Calculated results with some random noise added

Within approximate HSE06, a carbon vacancy beside silicon substituting for carbon in 4H-SiC (remark: Si_C–v_C(-2) can rearrange into a lower defect; Si_C–v_C can rearrange into a lower defect) is found to have a ε(-1/-2) above the valence band maximum of 2.94 eV.
Si on Hf's site in monoclinic HfO2 was studied in approximate HSE06, where its transition level above valence band (0/-1) equals 5.47 eV.
Within approximate HSE06, the As_Si-V_Si pair in α-quartz SiO2 [P3221] (remark: As_Si–v_Si(-1) has rearranged away from the named sites; the host may rearrange around As_Si–v_Si(-1)) is found to have a transition level above valence band (0/-1) of 3.1 eV.
A single H interstitial and C at a site normally held by Al on neighbouring sites in α-Al2O3 [R-3c] was studied in approximate HSE06 (remark: C_Al–H_i(-4) can rearrange into a lower defect; some electrons of C_Al–H_i(-4) may be the host's own; C_Al–H_i(-4) may not be converged; the host may rearrange around C_Al–H_i(-3)), where its ε(-3/-4) referenced to the valence band edge equals 7.4 eV.